ML-r2SCAN predicts that BaPd2In2 in I4/mmm has a heat of formation of -0.66 eV/atom.
ML-r2SCAN with HSE06 band edges gives vanadium-site nickel in Ag2VO2(AsO4) in P-1 (growth conditions most conducive to defect formation) (remark: further charges may be stable) a formation energy for E_F in the middle of the band gap of 3.07 eV.
ML-r2SCAN+U predicts that the SrAsO3 (10-1) surface in P21/m (from the bulk band edges) has an E_vac − E_VBM of 6.00 eV.
ML-r2SCAN predicts that gold scandium sulfide (AuSc4S8) in F-43m has a plasma energy of 1.90 eV.
ML-r2SCAN+rVV10 gives monolayer WSi2N4 on Rh(111) an unrelaxed work of separation W_sep of 0.54 J/m².
ML-r2SCAN predicts that the BeAl3As3Se (010) surface in Pmn21 has an E_vac − E_VBM of 5.54 eV.
ML-r2SCAN predicts that manganese gallium cobalt germanide (Mn2GaCo3Ge2) in Pmmm has an estimated band gap of 0.00 eV.
ML-r2SCAN+rVV10 gives Ca4U3Be2Tl9S18 in C2/m an estimated band gap of 0.83 eV.
ML-r2SCAN and r2SCAN+rVV10 predicts that ScSb3S6 in Pnma has a static dielectric constant ε_0 of 36.0.
ML-r2SCAN+rVV10 predicts that amorphous B59C41 at 1.868 g/cm³ (remark: a learned potential made the glass) has a ΔE_f of 0.41 eV/atom.
ML-r2SCAN predicts that a neutral missing oxygen atom in C17H16N2O5 in Cc (O-rich regime) has an E_f of 1.60 eV.
ML-RPBE predicts that the (01-11) facet of nickel beryllium silicide (Ni15BeSi24) in P3m1 has a ΔE_CO* (RPBE) of -0.71 eV.
ML-r2SCAN+rVV10 gives the TiN (100)/monolayer HfSe2 junction an unrelaxed work of separation W_sep of 0.90 J/m².
ML-r2SCAN+U+rVV10 predicts that Mg5Mn5Cl4O10F6 in C2 has a heat of formation of -2.47 eV/atom.
ML-r2SCANh gives BeZn3CdSiOs2S8 in P-3 (remark: without LO-TO splitting) a highest phonon wavenumber at q = 0 (without LO–TO splitting) of 599 1/cm.
ML-r2SCAN gives lead boride (Pb7B2) in Pmma an estimated band gap of 0.00 eV.